Neural-network predictions (not first-principles results)

We ran ML-DFT (r2SCAN) on magnesium beryllium zinc sulfide (MgBeZn₂S₄) (space group R3, #146) and found that its estimated minimum direct energy gap is 3.63 eV.
When aluminum tantalum oxide (Al₃TaO₆) (space group Pnnm, #58) is calculated with ML-DFT (r2SCAN), the estimated minimum direct energy gap is 1.88 eV.
When cesium molybdenum oxide (Cs₂MoO₄) (space group Pnma, #62) is calculated with ML-hybrid DFT (HSE06), the estimated minimum direct energy gap is 6.20 eV.
When RbTlCu2Cl4 (space group I222) is calculated with ML-hybrid DFT (HSE06), the estimated minimum direct energy gap is 4.14 eV.